Estimated by a model fitted to DFT

At the ML-estimated HSE level, Se on As's site next to Si on Ga's site in zinc-blende GaAs (F-43m) (remark: shallow levels aren't counted) shows a transition level above valence band (+2/0) of 1.11 eV.
According to surrogate HSE, a Te_{O}-P_{O} pair in zincite (OZn) (remark: shallow levels aren't counted) has a transition level above valence band (+1/0) of 1.43 eV.
According to ML-HSE, a La_{Hf}-Ba_{Hf} pair in monoclinic HfO2 (P2_1/c) (remark: shallow levels aren't counted) has a transition level above valence band (+1/0) of 0.48 eV.
At the ML-predicted HSE level, C on O's site next to Ta on Ge's site in α-quartz GeO2 (P3121) (remark: shallow levels aren't counted) shows a transition level above valence band (+5/+4) of 0.09 eV.
According to ML-estimated HSE, a defect pair of an interstitial vanadium atom and the In self-interstitial in bixbyite In2O3 (Ia-3) (remark: shallow levels aren't counted) has a transition level above valence band (+5/+4) of 1.57 eV.
According to ML-estimated HSE, interstitial Na next to interstitial Ni in CaF2 (Fm-3m) (remark: shallow levels aren't counted) has a transition level above valence band (+3/+2) of 3.06 eV.
According to ML-estimated HSE, a V_{Hf}-Sc_{Hf} pair in hafnium zirconium oxide HfZrO4 (Pc) (atomically ordered alloy) (remark: shallow levels aren't counted) has a transition level above valence band (-3/-5) of 2.15 eV.
At the ML-HSE level, a Ti_{C}-As_{C} pair in diamond (C) (remark: shallow levels aren't counted) shows a transition level above valence band (0/-1) of 4.27 eV.
According to ML-estimated HSE, a P_{N}-Li_{Si} pair in beta-N4Si3 (P6_3/m) (remark: shallow levels aren't counted) has a transition level above valence band (-2/-3) of 3.64 eV.
At the estimated HSE level, Be on Al's site next to Sn on Al's site in wurtzite AlN (P63mc) (remark: shallow levels aren't counted) shows a transition level above valence band (+1/0) of 0.46 eV.
According to ML-predicted HSE, a Cl_{i}-Mg_{Al} pair in alpha-Al2O3 (R-3c) (remark: shallow levels aren't counted) has a transition level above valence band (+1/0) of 0.89 eV.
At the ML-predicted HSE level, a Na_{Mo}-Al_{Mo} pair in molybdenite (MoS2) (P6_3/mmc) (remark: shallow levels aren't counted) shows a transition level above valence band (-2/-3) of 0.84 eV.
According to surrogate HSE, a Sn_{Zr}-Sn_{Zr} pair in zircon (O4SiZr) (remark: shallow levels aren't counted) has a transition level above valence band (+1/0) of 0.22 eV.
At the ML-predicted HSE level, a Co_{i}-Si_{W} pair in 2H-Se2W (remark: shallow levels aren't counted) shows a transition level above valence band (0/-1) of 0.29 eV.
According to ML-HSE, a Zn_{Y}-N_{O} pair in bixbyite O3Y2 (remark: shallow levels aren't counted) has a transition level above valence band (+1/-1) of 2.45 eV.
According to ML-HSE, a Si_{Ti}-Mn_{Ti} pair in anatase O2Ti (I4_1/amd) (remark: shallow levels aren't counted) has a transition level above valence band (+2/+1) of 0.98 eV.